Neural-network predictions.

compound, functional, interface energy E_int [J m⁻²]
NbPt2 on top of InAs(110), ML-r2SCAN meta-GGA, 1.00